Estimates, from a fitted model

For each compound: ML-estimated volume per atom [Å³]; ML-estimated formation energy [eV/at.]
LaPo2BMoO10: 13.87 -2.1
Te$_2$P$_2$U: 24.9 -0.68
Sn$_2$Pu: 25.6 -0.55
U$_2$SnOs$_2$: 20.3 -0.31
Al$_8$Ga$_4$U: 17.81 -0.18
Sr2DyPaO6 (Fm-3m): 15.65 -3.7
Ru$_{12}$U$_6$Cu$_6$O$_{55}$: 12.89 -1.7
CrURb$_2$Br$_2$O$_{12}$: 17.31 -1.4
UIr5Ge3 (Pnma): 15.75 -0.47
PuMoSeO7: 14.77 -2.1
U$_6$K$_6$P$_{12}$O$_{55}$: 14.91 -2.8
O$_3$PuSr: 15.48 -3.4
LiU$_2$Sb$_2$Pd$_2$: 21.2 -0.74
UCaSe$_3$ (P2$_1$/c, No. 14): 25.9 -1.8
UIn: 25.5 -0.17
K2UCr2O10: 16.49 -2.3
ThUTeO7: 15.15 -2.9